Estimated by a model fitted to DFT

| Formula | Functional | Remark | Work of interfacial separation [J/m2] |
|---|---|---|---|
| potassium bromide (100) (Fm-3m) on a NiSi3P4(100) (I-42m) substrate | ML-predicted r2SCAN+rVV10 | - | 0.23 |
| niobium gallium carbide (10-10) (P63/mmc) on an yttrium oxyfluoride (0001) (R-3m) substrate | ML-predicted r2SCAN+rVV10 | this method failed a lab check: work of separation | 0.67 |
| calcium magnesium nitride (0001) (P-3m1) on a beryllium selenide (111)A (F-43m) substrate | ML-predicted r2SCAN+rVV10 | - | 2.12 |
| niobium-tin(100) (Pm-3n) on a zirconium monogermanide (110) (Pnma) substrate | ML-predicted r2SCAN+rVV10 | - | 3.53 |
| copper diselenide (010) (Pnnm) on a hafnium(0001) (P63/mmc) substrate | ML-predicted r2SCAN+rVV10 | - | 3.48 |
| SrNb4O6(001) (P4/mmm) on a barium magnesium niobate (10-12) (P-3m1) substrate | ML-predicted r2SCAN+rVV10 | this method failed a lab check: work of separation | 1.04 |
| Fm-3m NiSi2(111) on Cmc21 MoP2(010) | ML-predicted r2SCAN+rVV10 | - | 1.65 |
| barium tungstate (001) (I41/a) on an AlGaAs2(112) (P-4m2) [zincblende (110)] substrate | ML-predicted r2SCAN+rVV10 | - | 0.63 |
| TmTl(100) (Pm-3m) on a palladium monogermanide (011) (Pnma) substrate | ML-predicted r2SCAN+rVV10 | - | 3.06 |
| Fd-3m Pd13Te3(111) on Pm-3m VRh3(111) | ML-predicted r2SCAN+rVV10 | - | 3.42 |
| Pm-3m CuAu3(100) on P4/nmm NdOBr(001) | ML-predicted r2SCAN+rVV10 | this method failed a lab check: work of separation | 0.53 |
| bismuth ruthenate (100) (Fd-3m) on a diiron boride (001) (I4/mcm) substrate | ML-predicted r2SCAN+rVV10 | - | 2.36 |
| zirconium monosilicide (001) (Cmcm) on a PdCoO2(0001) (R-3m) substrate | ML-predicted r2SCAN+rVV10 | - | 4.89 |
| HfIr3(100) (Pm-3m) on an YIr2(100) (Fd-3m) substrate | ML-predicted r2SCAN+rVV10 | - | 5.05 |
| Im-3m Cs(100) on Fm-3m TaN(100) | ML-predicted r2SCAN+rVV10 | - | 0.44 |
| nickel monoaluminide (111) (Pm-3m) on a calcium(110) (Fm-3m) substrate | ML-predicted r2SCAN+rVV10 | - | 2.59 |
| Sc5Ge3(0001) (P63/mcm) on a nickel antimonide (10-10) (P63/mmc) substrate | ML-predicted r2SCAN+rVV10 | - | 2.29 |
| titanium diantimonide (110) (I4/mcm) on an yttrium monoselenide (100) (Fm-3m) substrate | ML-predicted r2SCAN+rVV10 | - | 1.29 |
| silica(10-10) (P3221) on a Sr3P2O8(0001) (R-3m) substrate | ML-predicted r2SCAN+rVV10 | - | 1.75 |
| Ta2AlC(0001) (P63/mmc) on a technetium(10-10) (P63/mmc) substrate | ML-predicted r2SCAN+rVV10 | - | 5.94 |
| ZrW2(110) (Fd-3m) on a neodymium monotelluride (100) (Fm-3m) substrate | ML-predicted r2SCAN+rVV10 | - | 2.32 |
| molybdenum diboride (10-14) (R-3m) on a TbZn(100) (Pm-3m) substrate | ML-predicted r2SCAN+rVV10 | - | 3.34 |
| Pnma LaScO3(100) on Fm-3m MnS(100) | ML-predicted r2SCAN+rVV10 | - | 0.96 |
| hafnium pentatelluride (010) (Cmcm) on a silicon(111) (Fd-3m) substrate | ML-predicted r2SCAN+rVV10 | this method failed a lab check: work of separation | 0.89 |